compound & method & remark & result \\
\hline
GaN/MgZnO (Mg fraction 0.375) interface, coherently strained to (0001)-oriented AlN & ML-HSE06 + SOC & this method failed a lab check & valence band discontinuity ΔE$_{v}$ (positive if higher in GaN) 0.29 eV \\
Al$_{0.1875}$Ga$_{0.8125}$As$_{0.875}$P$_{0.125}$/Al$_{0.875}$Ga$_{0.125}$As$_{0.125}$P$_{0.875}$ interface, coherently strained to (001)-oriented In$_{0.25}$Ga$_{0.75}$As & ML-HSE06 + SOC & this method failed a lab check & valence band discontinuity ΔE$_{v}$ (positive if higher in Al$_{0.1875}$Ga$_{0.8125}$As$_{0.875}$P$_{0.125}$) 0.58 eV \\
In0.8125Ga0.1875As/In0.1875Al0.8125Sb on AlSb(001) & ML-HSE06 + SOC & this method failed a lab check & valence band discontinuity ΔE$_{v}$ (positive if higher in In$_{0.8125}$Ga$_{0.1875}$As) -0.16 eV \\
Si$_{0.53125}$Ge$_{0.40625}$Sn$_{0.0625}$/Ge interface, coherently strained to (001)-oriented Sn & ML-HSE06 + SOC & this method failed a lab check & valence band discontinuity ΔE$_{v}$ (positive if higher in Si$_{0.53125}$Ge$_{0.40625}$Sn$_{0.0625}$) -0.24 eV \\
AlGaAs (Al fraction 0.6875)/InP interface, coherently strained to (110)-oriented Ge & ML-HSE06 + SOC & this method failed a lab check & valence band discontinuity ΔE$_{v}$ (positive if higher in Al$_{0.6875}$Ga$_{0.3125}$As) -0.13 eV \\
InGaSb (In fraction 0.625)/InAlSb (In fraction 0.375) interface, coherently strained to (001)-oriented In$_{0.8125}$Ga$_{0.1875}$As & ML-HSE06 + SOC & this method failed a lab check & valence band discontinuity ΔE$_{v}$ (positive if higher in In$_{0.625}$Ga$_{0.375}$Sb) 0.35 eV \\
InGaSb (In fraction 0.3125)/Hg$_{0.1875}$Zn$_{0.8125}$S$_{0.0625}$Te$_{0.9375}$ interface, coherently strained to (001)-oriented ZnTe & ML-HSE06 + SOC & this method failed a lab check & valence band discontinuity ΔE$_{v}$ (positive if higher in In$_{0.3125}$Ga$_{0.6875}$Sb) 0.70 eV \\
GeSn (Sn fraction 0.0625)/SiSn (Sn fraction 0.09375) interface, coherently strained to (001)-oriented Si$_{0.75}$Ge$_{0.25}$ & ML-HSE06 + SOC & this method failed a lab check & valence band discontinuity ΔE$_{v}$ (positive if higher in Ge$_{0.9375}$Sn$_{0.0625}$) 0.81 eV \\
GaAs/AlGaP (Al fraction 0.75) interface, coherently strained to (110)-oriented AlAs$_{0.125}$P$_{0.875}$ & ML-HSE06 + SOC & this method failed a lab check & valence band discontinuity ΔE$_{v}$ (positive if higher in GaAs) 1.16 eV \\
AlGaAs (Al fraction 0.6875)/ZnMgSe (Zn fraction 0.875) interface, coherently strained to (001)-oriented GaAs & ML-HSE06 + SOC & this method failed a lab check & valence band discontinuity ΔE$_{v}$ (positive if higher in Al$_{0.6875}$Ga$_{0.3125}$As) 0.72 eV \\
Al$_{0.125}$Ga$_{0.875}$As$_{0.5625}$P$_{0.4375}$/GaAs interface, coherently strained to (001)-oriented Si & ML-HSE06 + SOC & this method failed a lab check & valence band discontinuity ΔE$_{v}$ (positive if higher in Al$_{0.125}$Ga$_{0.875}$As$_{0.5625}$P$_{0.4375}$) -0.32 eV \\
AlGaN (Al fraction 0.4375)/InGaN (In fraction 0.375) interface, coherently strained to (0001)-oriented AlN & ML-HSE06 + SOC & this method failed a lab check & valence band discontinuity ΔE$_{v}$ (positive if higher in Al$_{0.4375}$Ga$_{0.5625}$N) -0.86 eV \\